Estimated by a model fitted to DFT

Compound  Symmetry  Case  Functional  Remark  Result
4H-silicon carbide  No. 186  (Sc_{Si} + H_{i}) complex  ML-predicted HSE  shallow levels aren't counted  transition level below conduction band (0/-2) 0.52 eV
rhombohedral LAO  -  (Ti_{La} + Cr_{i}) complex  ML-predicted HSE  -  binding energy (positive if they attract) (between neutral defects) 1.37 eV